Learned estimates of DFT results for real and hypothetical materials (not first-principles results):

crystal	symmetry	theory	result
orthorhombic sodium gold germanide (NaAuGe)	Imm2	an ML model of the bands' velocities (r2SCAN, with PBEsol's spin-orbit correction)	intraband plasma energy at the r2SCAN level 4.33 eV
TmSr	Pm-3m	ML-r²SCAN	Drude plasma energy ħΩ_p 3.20 eV
CaAg2Si	Fm-3m	ML-r²SCAN	Drude plasma energy ħΩ_p 4.68 eV
rhombohedral Al6Fe14RuAu intermetallic	R-3m	ML-r²SCAN	Drude plasma energy ħΩ_p 4.13 eV
Sc4Hf3TiS8	R-3m	ML-r²SCAN	Drude plasma energy ħΩ_p 5.02 eV
tetragonal tantalum chromium bismuth boride (TaCr4BiB8)	I-4m2	ML-r²SCAN	Drude plasma energy ħΩ_p 2.10 eV
monoclinic Ru2Pd6Pt intermetallic	C2/m	ML-r²SCAN	Drude plasma energy ħΩ_p 4.15 eV
tetragonal TiFeCo6 intermetallic	P4/mmm	ML-r²SCAN	Drude plasma energy ħΩ_p 4.35 eV
YPbCN	P4/nmm	ML-r²SCAN	Drude plasma energy ħΩ_p 3.88 eV
Ta5Ir3O	I4	ML-r²SCAN	Drude plasma energy ħΩ_p 2.59 eV
TiFe2Co5	I4/mmm	ML-r²SCAN	intraband plasma energy at the r2SCAN level 4.15 eV
MgSc8Zn10Pd2	P4/mmm	ML-r²SCAN	Drude plasma energy ħΩ_p 3.57 eV
tetragonal Ba2In2Bi5 intermetallic	P4/mmm	ML-r2SCAN+rVV10	Drude plasma energy ħΩ_p 4.80 eV
Ti2Mn2Fe2GaSi	P-4m2	ML-r²SCAN	Drude plasma energy ħΩ_p 2.97 eV
tetragonal Ag2Zn2Mn3 intermetallic	P42/nmc	ML-r²SCAN	Drude plasma energy ħΩ_p 3.94 eV
Ba2La3Al3Ge4	P-62m	ML-r²SCAN	Drude plasma energy ħΩ_p 2.05 eV
monoclinic MgAlZn6Co intermetallic	C2/c	ML-r²SCAN	Drude plasma energy ħΩ_p 3.61 eV
monoclinic Sr2Ca8Mg intermetallic	C2/m	ML-r²SCAN	Drude plasma energy ħΩ_p 2.45 eV
monoclinic strontium indium nitride (Sr10In2N3)	C2/m	ML-r2SCAN+rVV10	Drude plasma energy ħΩ_p 1.53 eV
hexagonal CaLaTiPRh	P-6	ML-r²SCAN	Drude plasma energy ħΩ_p 2.14 eV
rhombohedral titanium manganese aluminum carbide (Ti2Mn4Al12C15)	R-3m	ML-r²SCAN	Drude plasma energy ħΩ_p 1.83 eV
monoclinic V2W3Mo intermetallic	C2/m	ML-r²SCAN	Drude plasma energy ħΩ_p 6.26 eV
Ag4InGa3	Imm2	ML-r²SCAN	Drude plasma energy ħΩ_p 6.80 eV
La4Si4Ge4IrPd3	P4/mmm	ML-r²SCAN	Drude plasma energy ħΩ_p 3.42 eV
orthorhombic lanthanum platinum silicide (LaPtSi2)	Cmcm	ML-r²SCAN	Drude plasma energy ħΩ_p 4.41 eV
MnPd6Al5	Cmmm	ML-r²SCAN	Drude plasma energy ħΩ_p 5.95 eV
tetragonal Sc3Zn15Mo7Ru15 intermetallic	P4/mmm	ML-r²SCAN	Drude plasma energy ħΩ_p 2.75 eV
monoclinic lanthanum nickel tin nitride (La2NiSnN)	P21/m	ML-r²SCAN	Drude plasma energy ħΩ_p 2.46 eV
Ag3Ni(AsO4)2	C2/m	ML-r2SCAN+U	Drude plasma energy ħΩ_p 1.03 eV
rhombohedral GdCoCu2Ge12Ir3	R3m	ML-r²SCAN	Drude plasma energy ħΩ_p 2.95 eV
Rb3Au3In	C2/m	ML-r²SCAN	Drude plasma energy ħΩ_p 2.26 eV
cubic PtAu5 intermetallic	F-43m	ML-r²SCAN	Drude plasma energy ħΩ_p 6.44 eV